Surrogate-model predictions

orthorhombic SrSnO3 (010) on top of cubic ZnSe (110)
functional: estimated r²SCAN+rVV10
work of separation: 0.97 J/m2

Pm-3n Cr3Si(111) on P63/mmc La(0001)
functional: estimated r²SCAN+rVV10
work of separation: 3.28 J/m2

I-42d CuInTe2(110) on F-43m HfPdSn(110)
functional: estimated r²SCAN+rVV10
work of separation: 2.06 J/m2

Ru (0001)/N-terminated Ti3AlN (111) interface
functional: estimated r²SCAN+rVV10
remark: this method has passed no lab check, and failed one on pairs that react
work of separation: 4.51 J/m2

monoclinic TaSe3 (001) on top of cubic HfN (100)
functional: estimated r²SCAN+rVV10
work of separation: 1.92 J/m2

Pt3Sn (111)/V-terminated V2AlC (0001) interface
functional: estimated r²SCAN+rVV10
remark: this method has passed no lab check, and failed one on pairs that react
work of separation: 4.92 J/m2

Tl (0001)/Ta-terminated Ta2N (10−11) interface
functional: estimated r²SCAN+rVV10
remark: this method has passed no lab check, and failed one on pairs that react
work of separation: 2.4 J/m2

cubic LaRu2 (110) on top of β′-NbRu (110)
functional: estimated r²SCAN+rVV10
work of separation: 4.21 J/m2

Pm-3n V3Si(110) on Pm-3m LaSn3(100)
functional: estimated r²SCAN+rVV10
work of separation: 3.13 J/m2

hexagonal Ni3N (0001) on top of cubic Na2S (111)
functional: estimated r²SCAN+rVV10
remark: this method failed a lab check: work of separation
work of separation: 0.75 J/m2

tetragonal TiSb2 (101) on top of anti-Ruddlesden-Popper Ca4P2O (001)
functional: estimated r²SCAN+rVV10
remark: this method failed a lab check: work of separation
work of separation: 0.87 J/m2

C15 HfMo2 (111) on top of monoclinic ZnSiO3 (100)
functional: estimated r²SCAN+rVV10
remark: this method failed a lab check: work of separation
work of separation: 3.55 J/m2

B2 HoMg (100) on top of AuCu3-type TmIn3 (110)
functional: estimated r²SCAN+rVV10
work of separation: 2.28 J/m2

tetragonal Ta2Si (112) on top of cubic Si (111)
functional: estimated r²SCAN+rVV10
remark: this method failed a lab check: work of separation
work of separation: 3.77 J/m2

L12 HfIr3 (111) on top of tetragonal InGaP2 (100) [zincblende (110)]
functional: estimated r²SCAN+rVV10
remark: this method failed a lab check: work of separation
work of separation: 3.06 J/m2

trigonal Hf2N2S (01-11) on top of SiO2 (110) (I-42d)
functional: estimated r²SCAN+rVV10
work of separation: 1.68 J/m2

Sn (100)/ZnF2 (100) interface
functional: estimated r²SCAN+rVV10
remark: this method has passed no lab check, and failed one on pairs that react
work of separation: 0.32 J/m2

cubic NiMnSb (111) on top of monoclinic Pd5B2 (100)
functional: estimated r²SCAN+rVV10
work of separation: 3.41 J/m2

rhombohedral ZnTiO3 (0001) on top of orthorhombic BaI2 (001)
functional: estimated r²SCAN+rVV10
work of separation: 0.8 J/m2

Pt3Sn (111)/rutile-type SiO2 (100) interface
functional: estimated r²SCAN+rVV10
remark: this method failed a lab check: a work of adhesion's change between two substrates
work of separation: 0.43 J/m2

antifluorite Ir2P (100) on top of cubic Si (111)
functional: estimated r²SCAN+rVV10
remark: this method failed a lab check: work of separation
work of separation: 4.63 J/m2

orthorhombic Fe3Al2Si4 (010) on top of antifluorite K2Te (110)
functional: estimated r²SCAN+rVV10
remark: this method failed a lab check: work of separation
work of separation: 0.64 J/m2

cubic TiC (100) on top of cubic CsAu (110)
functional: estimated r²SCAN+rVV10
remark: this method failed a lab check: work of separation
work of separation: 0.67 J/m2

TaN (10-10) (P-6m2) on top of rock-salt ThP (100)
functional: estimated r²SCAN+rVV10
work of separation: 1.69 J/m2

Fm-3m Th(110) on Pm-3n Nb3Au(100)
functional: estimated r²SCAN+rVV10
work of separation: 3.39 J/m2

antiperovskite Ti3AlN (111) on top of bcc Na (110)
functional: estimated r²SCAN+rVV10
work of separation: 1.25 J/m2

fcc Pt (111) on top of orthorhombic Fe3C (010)
functional: estimated r²SCAN+rVV10
work of separation: 5.36 J/m2

monoclinic TaSe3 (10-1) on top of trigonal Li2CeP2 (0001)
functional: estimated r²SCAN+rVV10
remark: this method failed a lab check: work of separation
work of separation: 0.36 J/m2

tetragonal CuAu (110) on top of stannite Ag2ZnSnS4 (103)
functional: estimated r²SCAN+rVV10
remark: this method failed a lab check: work of separation
work of separation: 1.35 J/m2

rhombohedral Pt2Te3 (0001) on top of cubic Fe (100)
functional: estimated r²SCAN+rVV10
work of separation: 1.72 J/m2

hexagonal Cd (10-10) on top of antiperovskite Ti3AlN (100)
functional: estimated r²SCAN+rVV10
work of separation: 2.13 J/m2

WC-type MoP (0001) on top of fcc Ag (111)
functional: estimated r²SCAN+rVV10
work of separation: 2.96 J/m2